Neural-network predictions for possibly hypothetical materials (not first-principles results).

Crystal; Theory; Remark; Result
amorphous 57.3Al2O3–29.1SiO2–13.7Sc2O3 (mol%); ML-r2SCAN; a learned potential made the glass; estimated bandgap energy with band tails included 4.29 eV
amorphous Si31Te22Sb8Se39; ML-r2SCAN+D3; a learned potential made the glass; estimated E_g (without band tails) 1.79 eV